compound  space group  method  result
CaBaSb₂NF₁₁  P4/nmm, tetragonal  ML-r2SCAN+rVV10  bulk modulus of elasticity 46 GPa
R-3m Sr3P2O8(0001) on P-6m2 WC(11-20)  -  ML-r2SCAN+rVV10  closest atomic contact across the interface 2.17 Å
RbAu(IO3)4  C2  ML-r2SCAN  polaron mass for electrons 10.2 mₑ
Mg₂Te₃SeF₂₀  Ibam, orthorhombic  ML-r2SCAN with spin–orbit coupling  VB spin splitting 0.00 meV
CeCsS₂  R3̄m, rhombohedral  ML-r2SCAN+rVV10  electron effective mass along c 0.79 mₑ
In₂Ag₂SiSe₆  Cc, monoclinic  ML-r2SCAN  universal anisotropy factor AU 0.36
Bi₄Pd₂Rh  Pm, monoclinic  ML-r2SCAN  700–1350 nm absorption cross section per volume of a sphere in water in the small-particle limit 3.86 μm²/μm³
Zr3Pd12Sb  P4/mmm  ML-r2SCAN  resistivity–mean free path product along the best axis 27.9 ×10⁻¹⁶ Ω m²
C2AgZn4Al3  P-4m2  ML-r2SCAN  hyperbolic bandwidth 0.165 eV
Au₂Ir₄In₇Sr₁₂  P3m1, trigonal  ML-r2SCAN  R at the reflectance dip 42.9 %
ordered Cs₀.₂₅K₀.₇₅PaO₃  Im3̄, cubic  ML-r2SCAN with spin–orbit coupling  conduction-band spin-splitting coefficient α 0.0000 eV Å
AuYSrS₃  Cmcm, orthorhombic  ML-r2SCAN  E(VB) − E(VB−1) 0.014 eV
Rh₂Rb₃Br₉  P6₃/mmc, hexagonal  ML-r2SCAN and r2SCAN+rVV10  refractive index 1.99
NiNa₂O₂  Immm, orthorhombic  ML-r2SCAN+U  estimated volume deformation potential of the minimum direct band gap -1.71 eV
Y4NiOs3PdRu3  R3  ML-r2SCAN  energy by which FM order is favored over the best competing order 2 meV per magnetic atom
In₈Cd₃Sr₃  C2/m, monoclinic  ML-r2SCAN  lightness (L*) 85.3